Properties predicted by machine learning for known or invented materials (not first-principles results):

Q: What does ML-HSE06 give for K2AgErCl6 (Fm-3m) (remark: 4f levels left out)?
A: The predicted smallest valence-to-conduction band separation at the same k-point is 5.33 eV.

Q: What does ML-r²SCAN give for Cu4Bi12Se5O15 (R3)?
A: The predicted smallest valence-to-conduction band separation at the same k-point is 1.20 eV.

Q: What does ML-HSE06 give for Ba2LaReO6 (I4/m)?
A: The predicted smallest valence-to-conduction band separation at the same k-point is 1.26 eV.

Q: What does ML-GGA-PBEsol give for Ba3Lu2O6 (I4/mmm)?
A: The predicted smallest valence-to-conduction band separation at the same k-point is 2.24 eV.

Task: estimate the ML-HSE06+D3 result for C6H4Cl2O2 (P2_1/c).
Answer: predicted smallest valence-to-conduction band separation at the same k-point 4.28 eV

Task: estimate the ML-HSE06 result for RaSrPtO4 (I4mm).
Answer: predicted smallest valence-to-conduction band separation at the same k-point 1.84 eV

Q: What does ML-HSE06 give for CsRbSn2I6 (P2_1/m)?
A: The predicted smallest valence-to-conduction band separation at the same k-point is 1.88 eV.

Task: estimate the ML-r2SCAN+U result for Cr2In4Mo3O15 (Cm).
Answer: predicted smallest valence-to-conduction band separation at the same k-point 1.23 eV

Task: estimate the ML-r2SCAN+D4 result for Bi2MnO4 (P-1).
Answer: predicted smallest valence-to-conduction band separation at the same k-point 1.27 eV

Q: What does ML-HSE06 give for ZnNi2Sb6O18 (Cm)?
A: The predicted smallest valence-to-conduction band separation at the same k-point is 2.26 eV.

Task: estimate the ML-HSE06 result for NbO(AsO4) (C2/c).
Answer: predicted smallest valence-to-conduction band separation at the same k-point 4.64 eV

Task: estimate the ML-r2SCAN+U result for V3SnGe3O15 (Pm).
Answer: predicted smallest valence-to-conduction band separation at the same k-point 1.04 eV

Task: estimate the ML-HSE06 result for Hg2GaF5 (P2/c).
Answer: predicted smallest valence-to-conduction band separation at the same k-point 3.51 eV

Q: What does ML-r²SCAN give for Cr3O4 (Cc)?
A: The predicted smallest valence-to-conduction band separation at the same k-point is 0.95 eV.

Q: What does ML-r²SCAN give for Ga9Al7O24 (R3)?
A: The predicted smallest valence-to-conduction band separation at the same k-point is 4.55 eV.

Task: estimate the ML-r2SCAN+rVV10 result for CsLaSeS (P6_3mc).
Answer: predicted smallest valence-to-conduction band separation at the same k-point 2.79 eV

Task: estimate the ML-r²SCAN result for K6W5O15(AsO4)2 (P2_1/c).
Answer: predicted smallest valence-to-conduction band separation at the same k-point 3.44 eV

Task: estimate the ML-HSE06 result for Bi2Se2O (R-3m).
Answer: predicted smallest valence-to-conduction band separation at the same k-point 0.97 eV

Q: What does ML-HSE06 give for Y2TiAl2SiO10 (P-1)?
A: The predicted smallest valence-to-conduction band separation at the same k-point is 4.93 eV.

Task: estimate the ML-r2SCAN+rVV10 result for RuAu2O5 (P-1).
Answer: predicted smallest valence-to-conduction band separation at the same k-point 0.40 eV

Q: What does ML-HSE06 give for La3PdInSe7 (P6_3)?
A: The predicted smallest valence-to-conduction band separation at the same k-point is 2.02 eV.

Task: estimate the ML-r2SCAN+U result for Sr3Li3UMn3B6O21 (P2_1/c).
Answer: predicted smallest valence-to-conduction band separation at the same k-point 1.29 eV

Q: What does ML-GW (G0W0@r2SCAN) give for SrMg2Ga2P4 (Cm)?
A: The predicted smallest valence-to-conduction band separation at the same k-point is 1.86 eV.

Q: What does ML-HSE06 give for C9H19O5As (P-1)?
A: The predicted smallest valence-to-conduction band separation at the same k-point is 6.56 eV.